Properties predicted by machine learning for known or invented materials (not simulated directly).

| Compound | Functional | Remark | Predicted Tauc gap [eV] |
|---|---|---|---|
| glassy Ga0.53P0.24Ca0.23O1.62 | ML-r²SCAN with HSE06's shift | a learned potential made the glass; this method failed a lab check | 4.72 |
| glassy B0.62Ge0.18Si0.15Al0.05O1.67 | ML-r²SCAN with HSE06's shift | a learned potential made the glass; this method failed a lab check | 6.36 |
| glassy boron oxynitride (N/(N+O) = 0.33) | ML-r²SCAN with HSE06's shift | a learned potential made the glass; this method failed a lab check | 5.48 |
| glassy In0.07Ge0.04Sb0.14S0.75 | ML-r²SCAN with HSE06's shift | a learned potential made the glass; this method failed a lab check | 1.89 |
| glassy Si0.48Ca0.35Ti0.17O1.65 | ML-r²SCAN with HSE06's shift | a learned potential made the glass; this method failed a lab check | 4.60 |
| amorphous Si56Al36Ni8 oxynitride with 18% N | ML-r²SCAN with HSE06's shift | a learned potential made the glass; this method failed a lab check | 4.87 |
| glassy Al0.79Si0.16Y0.05O1.58 | ML-r²SCAN with HSE06's shift | a learned potential made the glass; this method failed a lab check | 5.94 |
| glassy silicon magnesium oxynitride (Mg/(Si+Mg) = 0.1, N/(N+O) = 0.16) | ML-r²SCAN with HSE06's shift | a learned potential made the glass; this method failed a lab check | 6.01 |
| glassy Nb0.64Te0.28Si0.08O2.32 | ML-r²SCAN with HSE06's shift | a learned potential made the glass; this method failed a lab check | 3.88 |
| amorphous As23Te60Se17 | ML-r²SCAN with HSE06's shift | a learned potential made the glass; this method failed a lab check | 0.70 |
| amorphous La37Bi63 | ML-r²SCAN with HSE06's shift | a learned potential made the glass; this method failed a lab check | 1.53 |
| glassy Sb0.05P0.43Te0.52 | ML-r²SCAN with HSE06's shift | a learned potential made the glass; this method failed a lab check | 0.58 |